Estimated by a model fitted to DFT

Formula, Theory, Work per unit area to separate the interface into two free surfaces [J/m2]
cubic FeCo (110) on top of orthorhombic Ni2Si (100), ML-r²SCAN+rVV10, 4.2
Cmce Ga(111) on Fm-3m ZrN(100), ML-r²SCAN+rVV10, 1.57